{"formula": "rhombohedral Cd₆Si₂Au₄Se₉O₃", "sg": "R3m, #160", "xc": "ML-r2SCAN+rVV10 and r2SCAN", "hole polaron binding [meV]": 32}
{"formula": "cubic Cr₃Sc", "sg": "Pm3̄n, #223", "xc": "ML-DFT (r2SCAN)", "interband ε2 (2 eV)": 18.9}
{"formula": "film of Rb₂TeCl₆ (111) on LuVO₄ (100)", "xc": "ML-r2SCAN+rVV10", "interface dipole [eV]": -1.11}
{"formula": "TaCuGe", "sg": "Pnma", "xc": "ML-DFT (r2SCAN)", "sunlight absorbed by an opaque piece [%]": 45.9}
{"formula": "Cs2TlInHg6F20", "sg": "C2/m", "xc": "ML-DFT (r2SCAN)", "formation energy with spin-orbit coupling [eV/atom]": -2.02}
{"formula": "MnTiGeO5", "sg": "P-1", "xc": "ML-hybrid DFT (HSE06)", "estimated least direct gap [eV]": 3.38}
{"formula": "orthorhombic HgCd₂Te₂Se", "sg": "Cmc2₁, #36", "case": "interstitial H, in the growth limit that most favours this defect", "xc": "ML-r2SCAN+rVV10 with HSE06 band edges", "remark": "further charges may be stable", "formation energy with Fermi level at valence band top (charge +1) [eV]": 0.87}
{"formula": "orthorhombic Y₄O₄Se₃", "sg": "Amm2, #38", "xc": "ML-r2SCAN+rVV10", "volume [Å³ per atom]": 17.8}
{"formula": "BaI₂ (100)/RbI (100)", "xc": "ML-r2SCAN+rVV10 with HSE06 band edges", "conduction offset (film less substrate) [eV]": -0.84}
{"formula": "SrCuZn2Ge", "sg": "Imm2", "xc": "ML-DFT (r2SCAN)", "mean interband ε2 from 800 to 2500 nm": 18.9}
{"formula": "Sr10Ca5In6Fe8N4", "sg": "P2/c", "xc": "ML-DFT (r2SCAN)", "elastic constant (C44) [GPa]": 25.4}
{"formula": "Hf2Nb2Si", "sg": "I4/mmm", "xc": "ML-DFT (r2SCAN)", "longitudinal sound speed [km/s]": 4.59}
{"formula": "triclinic AgNiSe₂", "sg": "P1̄, #2", "xc": "ML-DFT (r2SCAN)", "lowest plasmon [eV]": 17.8}
{"formula": "BiSb6RhSe12", "sg": "Cm", "xc": "ML-r2SCAN+rVV10 and r2SCAN", "largest longitudinal d [pC/N]": 17.9}
{"formula": "orthorhombic Mn₃SiO₈", "sg": "Pmc2₁, #26", "case": "300 K", "xc": "ML-r2SCAN+U", "heat capacity weighted anharmonic linewidth percent of frequency": 0.55}
{"formula": "tetragonal Y₂TiIr₄Ga₃", "sg": "P4̄m2, #115", "xc": "ML-DFT (r2SCAN)", "reflectance (633 nm) [%]": 49.8}
{"formula": "monoclinic Y₂Pt₄AgGe₃", "sg": "Cm, #8", "xc": "ML-DFT (r2SCAN)", "wavelength (dip in reflectance) [nm]": 463}
{"formula": "NiTe2", "sg": "Pnnm", "xc": "ML-DFT (r2SCAN)", "vibrational free energy (100 K) [meV/atom]": 17.1}
{"formula": "tetragonal SrCo₃Se", "sg": "I4mm, #107", "xc": "ML-DFT (r2SCAN)", "unscreened plasma energy of free electrons [eV]": 2.25}
{"formula": "tetragonal Pd₄Mg", "sg": "I4/m, #87", "xc": "ML-DFT (r2SCAN)", "least unscreened plasma energy over polarisations [eV]": 3.26}
{"formula": "tetragonal La₉Gd₆Co₁₀C₁₀Br₁₅", "sg": "P4/mmm, #123", "xc": "ML-DFT (r2SCAN)", "reflectance (650 nm) [%]": 32.5}
{"formula": "Sr3AlSn3", "sg": "R-3m", "xc": "ML-DFT (r2SCAN)", "Debye temperature [K]": 220}
{"formula": "Ag2ZnSiO4", "sg": "Pc", "xc": "ML-DFT (r2SCAN)", "estimated gap slope with log volume [eV]": -0.63}
{"formula": "K2TiSO6", "sg": "R3", "xc": "ML-r2SCAN + spin-orbit coupling", "conduction spin splitting [meV]": 0.0}